Estimates for ideal, clean interfaces

{"formula": "TaMoN(001) covered by YZn(100)", "xc": "ML-estimated r2SCAN+rVV10", "W_sep [J m-2]": 2.5}
{"formula": "lanthanum phosphate (001)/vanadium(110) interface", "xc": "ML-estimated r2SCAN+rVV10", "remark": "this method failed a lab check: a work of adhesion's change between two substrates", "W_sep [J m-2]": 1.4}